Estimates for ideal, clean interfaces

Task: estimate the surrogate r²SCAN+rVV10 result for a film of NaHF2(11-20) on cubic ZnS(110).
Answer: W_sep 0.59 J/m^2

Task: estimate the surrogate r²SCAN+rVV10 result for a film of SrAg5(0001) on NiSb(0001).
Answer: W_sep 2.1 J/m^2

Task: estimate the surrogate r²SCAN+rVV10 result for a film of α-W(110) on GdScO3(100) (remark: this method failed a lab check: work of separation).
Answer: W_sep 2.41 J/m^2

Task: estimate the surrogate r²SCAN+rVV10 result for a film of Re(0001) on TbAs(100).
Answer: W_sep 2.5 J/m^2

Q: What does surrogate r²SCAN+rVV10 give for a film of CoGe2(111) on BaSrTi2O6(110) [perovskite (100)] (remark: this method failed a lab check: work of separation)?
A: The W_sep is 1.4 J/m^2.

Task: estimate the surrogate r²SCAN+rVV10 result for CuZn(110) on IrSi(011) (MnP structure) (remark: this method has passed no lab check, and failed one on pairs that react).
Answer: W_sep 2.64 J/m^2

Q: What does surrogate r²SCAN+rVV10 give for a film of CoPt(101) on AlAs(111)A (remark: this method failed a lab check: work of separation)?
A: The W_sep is 1.95 J/m^2.

Task: estimate the surrogate r²SCAN+rVV10 result for R-3m PtTe(0001) on Cmcm SrSn(010).
Answer: W_sep 1.03 J/m^2

Task: estimate the surrogate r²SCAN+rVV10 result for a film of Ti3InN(111) on Li(111).
Answer: W_sep 2.09 J/m^2

Task: estimate the surrogate r²SCAN+rVV10 result for P-6m2 ZrTe(11-20) on I4/mcm Nb5Ge3(110).
Answer: W_sep 2.35 J/m^2

Q: What does surrogate r²SCAN+rVV10 give for a film of Nb21S8(110) on Er(10-10)?
A: The W_sep is 3.13 J/m^2.

Task: estimate the surrogate r²SCAN+rVV10 result for a film of V3Sb(110) on NbIr3(111).
Answer: W_sep 5.22 J/m^2

Q: What does surrogate r²SCAN+rVV10 give for Si-terminated La2SiO5(010) (X1 oxyorthosilicate type) with a Zr(0001) overlayer (remark: this method failed a lab check: a work of adhesion's change between two substrates)?
A: The W_sep is 1.61 J/m^2.

Task: estimate the surrogate r²SCAN+rVV10 result for a film of TaP(001) on BaHCl(001) (remark: this method failed a lab check: work of separation).
Answer: W_sep 1.05 J/m^2

Task: estimate the surrogate r²SCAN+rVV10 result for a film of Ni3S2(10-11) on PdS(001) (remark: this method failed a lab check: work of separation).
Answer: W_sep 1.13 J/m^2

Q: What does surrogate r²SCAN+rVV10 give for Fm-3m Ni(111) on Pm-3m TiTc(100)?
A: The W_sep is 4.59 J/m^2.

Task: estimate the surrogate r²SCAN+rVV10 result for Pm-3m VRh3(110) on F-43m CuI(110) (remark: this method failed a lab check: work of separation).
Answer: W_sep 1.78 J/m^2

Task: estimate the surrogate r²SCAN+rVV10 result for a film of LaSe(100) on TaRuSb(110) (remark: this method failed a lab check: work of separation).
Answer: W_sep 1.85 J/m^2

Q: What does surrogate r²SCAN+rVV10 give for a film of CrB(111) on monoclinic BiVO4(11-1) (remark: this method failed a lab check: work of separation)?
A: The W_sep is 0.97 J/m^2.

Q: What does surrogate r²SCAN+rVV10 give for a film of SrTl(110) on Zr5Al3C(10-10)?
A: The W_sep is 1.91 J/m^2.

Q: What does surrogate r²SCAN+rVV10 give for P63/mmc Ti2AlN(0001) on R-3 MgTiO3(0001) (remark: this method failed a lab check: work of separation)?
A: The W_sep is 2.92 J/m^2.

Task: estimate the surrogate r²SCAN+rVV10 result for a film of Ag(110) on ThOSe(001) (remark: this method failed a lab check: work of separation).
Answer: W_sep 0.86 J/m^2

Task: estimate the surrogate r²SCAN+rVV10 result for a film of PdAs2(100) on BaAg5(10-10).
Answer: W_sep 1.95 J/m^2

Task: estimate the surrogate r²SCAN+rVV10 result for HfSi(210) (FeB type) with a La(111) overlayer (remark: this method has passed no lab check, and failed one on pairs that react).
Answer: W_sep 2.39 J/m^2

Task: estimate the surrogate r²SCAN+rVV10 result for a film of PtSn2(110) on MgSe2(110) (remark: this method failed a lab check: work of separation).
Answer: W_sep 0.92 J/m^2

Task: estimate the surrogate r²SCAN+rVV10 result for a film of AgGaTe2(101) on Rb3AuO(110).
Answer: W_sep 0.48 J/m^2

Task: estimate the surrogate r²SCAN+rVV10 result for a film of Nb5Si3(110) on Nd(0001).
Answer: W_sep 2.99 J/m^2

Task: estimate the surrogate r²SCAN+rVV10 result for a film of K2PtCl4(001) on TmN(100).
Answer: W_sep 0.31 J/m^2

Q: What does surrogate r²SCAN+rVV10 give for a film of Bi3Se4(0001) on HoTl(110)?
A: The W_sep is 1.82 J/m^2.

Task: estimate the surrogate r²SCAN+rVV10 result for a film of YH2(111) on NbSb2(10-1).
Answer: W_sep 1.54 J/m^2

Task: estimate the surrogate r²SCAN+rVV10 result for P63/mmc AuSn(10-10) on R-3m Sb2Te3(0001) (remark: this method failed a lab check: work of separation).
Answer: W_sep 0.45 J/m^2

Q: What does surrogate r²SCAN+rVV10 give for a film of W2C(101) on Ta2C(01-11)?
A: The W_sep is 4.5 J/m^2.